Estimated by a model fitted to DFT

Task: estimate the ML-r2SCAN+rVV10 result for Ti2GaC(0001) [P6_3/mmc] deposited on SrAg5(0001) [P6/mmm].
Answer: separation work 3.05 J/m^2

Q: What does ML-r2SCAN+rVV10 give for Pb(111) [Fm-3m] deposited on ZrCoBi(110) [F-43m] (remark: this method failed a lab check: work of separation)?
A: The separation work is 1.53 J/m^2.

Task: estimate the ML-r2SCAN+rVV10 result for AgInO2(01-12) [R-3m] deposited on LaOCl(001) [P4/nmm].
Answer: separation work 0.44 J/m^2

Q: What does ML-r2SCAN+rVV10 give for I4/m CsAgO(100) on R-3 CaSnF6(01-12)?
A: The separation work is 0.76 J/m^2.

Q: What does ML-r2SCAN+rVV10 give for HfSiS(001) [P4/nmm] deposited on OsSi(100) [P2_13] (remark: this method failed a lab check: work of separation)?
A: The separation work is 1.61 J/m^2.

Task: estimate the ML-r2SCAN+rVV10 result for Ho(10-11) [P6_3/mmc] deposited on CaMg2Bi2(0001) [P-3m1] (remark: this method failed a lab check: work of separation).
Answer: separation work 1.51 J/m^2

Task: estimate the ML-r2SCAN+rVV10 result for ScAl3(110) [Pm-3m] deposited on SrAg5(0001) [P6/mmm].
Answer: separation work 1.97 J/m^2

Q: What does ML-r2SCAN+rVV10 give for I-42m Cu2CdGeTe4(001) on I4/mmm Ba2SnO4(001)?
A: The separation work is 0.74 J/m^2.